compound & space group & theory & remark & result \\
\hline
Cs1 F5 Sn1 & P4/mmm & ML-HSE06 & - & estimated E$_{gap}$ 6.89 eV \\
film of Sb$_3$La on SiO$_2$ & - & ML-r2SCAN & a learned potential made the glass; this method failed a lab check & effective work function 3.66 eV \\